# Surrogate-model predictions

ML-r2SCAN run on LaCrBO6 in P21, monoclinic finished: static εr = 11
ML-HSEsol run on CdSrO2 in R-3m, rhombohedral finished: static εr = 16
ML-r²SCAN and HSE06 run on Rb2Mn(H2P2O7)2·2H2O in P-1, triclinic finished: static εr = 5.7
ML-r²SCAN+U and HSE06 run on Gd2ZrO5 in Cmcm, orthorhombic finished: static εr = 12
ML-r²SCAN and r²SCAN+rVV10 run on LiDySe2 in R-3m finished: static εr = 19
ML-r2SCAN run on Nd4ZnSeO12 in I-42m finished: static εr = 16
ML-r2SCAN run on AgSc5S8 in F-43m, cubic finished: static εr = 14
ML-r²SCAN and r²SCAN+rVV10 run on Zn8P7IrAu8N24 in P-1, triclinic finished: static εr = 13
ML-PBEsol+U run on Li3La5Mo7O25 in P-1, triclinic finished: static εr = 27
ML-r²SCANh run on SrHg3Ti4O12 in R-3 finished: static εr = 125
ML-r²SCAN and r²SCAN+rVV10 run on Tl2CdSnTe4 in I-42m, tetragonal finished: static εr = 28
ML-r²SCAN+rVV10 and HSE06 run on RuOCl2 in Immm, orthorhombic finished: static εr = 25
ML-r²SCAN+U and HSE06 run on CuSeO4·5H2O in P-1, triclinic finished: static εr = 5.3
ML-r2SCAN run on ordered Zn2Si1.5Ge1.5O8 in P4332, cubic finished: static εr = 9
ML-r2SCAN run on Ba8MgO9 in P321, trigonal finished: static εr = 32
ML-r2SCAN run on Ca2HfO4 in Pmc21, orthorhombic finished: static εr = 20
ML-r²SCAN and HSE06 run on CaCuP2O7 in P21/c finished: static εr = 8
ML-r2SCAN run on Ra3PbSb2O9 in P-1, triclinic finished: static εr = 29
ML-HSEsol run on Al2GeSe in P-4m2, tetragonal finished: static εr = 11
ML-r2SCAN run on Ba2InB6Sb3O18 in C2, monoclinic finished: static εr = 12
ML-r²SCAN+U and HSE06 run on LaAcCr2O8 in R-3 finished: static εr = 18
ML-r²SCAN+U and HSE06 run on K2FeOF5 in Cmcm, orthorhombic finished: static εr = 7
ML-r²SCAN and HSE06 run on ordered Ba0.125Sr0.875SnF6 in Fm-3m, cubic finished: static εr = 5.3
ML-r²SCAN+U and HSE06 run on Cu3MnScHfO6 in P6322 finished: static εr = 12
ML-r²SCAN+rVV10 and HSE06 run on ZrSn3H20O8 in Cmcm, orthorhombic finished: static εr = 8
ML-r²SCAN and HSE06 run on Sc5Gd3O12 in P1 finished: static εr = 18
ML-r²SCAN and r²SCAN+rVV10 run on Rb3Er2F9 in R-3c finished: static εr = 7
ML-r2SCAN run on KScO2 in R-3m, rhombohedral finished: static εr = 15
ML-r²SCAN and r²SCAN+rVV10 run on barium orthothiosilicate in I4/mmm, tetragonal finished: static εr = 13
ML-r²SCAN and r²SCAN+rVV10 run on Sb2Te2O in Fdd2 finished: static εr = 99
ML-r²SCANh run on Mg3Fe2O5 in P-1, triclinic finished: static εr = 12
ML-r²SCAN+U and PBEsol+U run on CoC3O6 in Cmmm finished: static εr = 5.4